Surrogate-model predictions

tetragonal Zr$_3$GeO$_8$(001) deposited on M-LiTa$_3$O$_8$(110) by surrogate r2SCAN+rVV10 -> work of separation (WoS) 1 J/m2
tetragonal LaOBr(001) deposited on cubic ScAuSn(100) by surrogate r2SCAN+rVV10 -> work of separation (WoS) 0.3 J/m2